{"compound": "Fm-3m Pt(100) on F-43m InP(111)B", "method": "ML-r²SCAN+rVV10", "minimum interfacial distance [Å]": 2.26}
{"compound": "NaErS2 (10-14) on an IrP3 (110) substrate", "method": "ML-r²SCAN+rVV10", "minimum interfacial distance [Å]": 2.34}